Estimates from a network trained on simulations for real and hypothetical materials (not first-principles results).

AlPdSi (space group No. 216) by ML-PBEsol + SOC → phonon-limited resistivity at 300 K 9.8 μΩ cm
Sn5AsS4 (space group No. 139) by ML-DFT-r2SCAN → phonon-limited resistivity at 300 K 55 μΩ cm
TaTi2B6 (space group No. 166) by ML-DFT-r2SCAN → phonon-limited resistivity at 300 K 7.1 μΩ cm
RhCaO3 (space group No. 148) by ML-DFT-r2SCAN → phonon-limited resistivity at 300 K 122 μΩ cm